Machine-learning estimates, not calculations

1. diamond cubic Si, interstitial chromium atom adjacent to an interstitial chromium atom: estimated HSE06 (remark: shallow levels aren't counted) (+/0) thermodynamic transition level above the valence band edge 0.99 eV
2. monoclinic HfO2 (P2_1/c), titanium atom occupying a hafnium lattice site adjacent to a sodium atom occupying a hafnium lattice site: ML-predicted HSE06 (remark: shallow levels aren't counted) (3-/4-) thermodynamic transition level below the conduction band edge 1.01 eV
3. wurtzite GaN (P63mc), Ag on Ga's site next to Fe on Ga's site: ML-estimated HSE06 (remark: shallow levels aren't counted) (-/2-) thermodynamic transition level above the valence band edge 1.8 eV
4. 4H-SiC, interstitial vanadium atom adjacent to an interstitial manganese atom: ML-HSE06 (remark: shallow levels aren't counted) (2+/+) thermodynamic transition level above the valence band edge 1.61 eV
5. Al2O3 (C2/m), interstitial cobalt diffusion, θ-phase, charge state +1: ML-estimated HSE06 migration barrier 0.33 eV
6. 2H-WS2 (P6_3/mmc), titanium atom occupying a tungsten lattice site adjacent to a nitrogen atom occupying a sulfur lattice site: ML-predicted HSE06 pairing energy for neutral pair from neutral constituents (isolated defects minus complex) 0.26 eV